Estimates, from a fitted model

For each compound: ML-estimated enthalpy of formation [eV per atom]; ML-estimated highest phonon frequency [wavenumbers]; ML-estimated volume per atom [Å³]; ML-estimated bulk modulus [GPa]
CsW3Br3F4 -1.74, 480, 23.7, 20.6
cobalt tribromide (CoBr3) -0.59, 276, 26.4, 14.9
K2PtO3 -1.26, 595, 15.51, 68
Tl8GeSe6 -0.37, 218, 29.3, 20.7
Li6Ge3Te9 -0.60, 360, 28.8, 22.9
Er3Nb2Cl19 -1.93, 398, 27.4, 14.0
Zr2Co17 -0.15, 297, 12.34, 166
EuTiF7 -3.84, 707, 14.34, 42.0
Ca3Sn2 -0.70, 222, 31.0, 39.8
Sr0.1Co0.9AgO2.06 -0.99, 622, 11.22, 159
Nd2TiIn2O8 -2.95, 726, 13.14, 159
BaNa4Te2H6O12 -1.61, 2090, 11.73, 44.8
YW2 0.04, 269, 19.85, 171
SrSn5 -0.33, 136, 28.3, 42.8
RbBa 0.00, 101, 76.7, 4.43
gold monofluoride (AuF) -0.55, 421, 17.42, 28.6
RbP2 -0.48, 579, 30.3, 15.8
monoclinic sulfur(II) fluoride (SF2) (C2/m) -1.43, 790, 16.79, 10.8
LiSrTa3O9 -3.11, 925, 12.46, 126
GdCo0.9Ba0.1O2.968 -2.66, 664, 11.06, 172
Ba3FeH3F6 -2.82, 1193, 15.10, 48.4
TaPt2C -0.46, 539, 13.21, 277
CsBiSBr2 -1.12, 258, 35.5, 17.1
Sr5Tl3BrO9 (C2221) -2.12, 563, 16.78, 89
Ti6C5 -0.96, 727, 11.08, 230
LaTlI3Cl -1.59, 166, 38.9, 17.4
PrBrSe -2.23, 204, 29.5, 40.2
KCdI3 -1.10, 162, 38.1, 15.7
NiH8SO8 -1.21, 3530, 8.57, 37.3
Zn(HSe)2 -0.38, 2325, 19.75, 19.5
SmSc0.85Pr0.15O3 -3.88, 672, 13.09, 173
CuP0.03As0.97O5.5H4 -1.14, 2916, 9.71, 41.9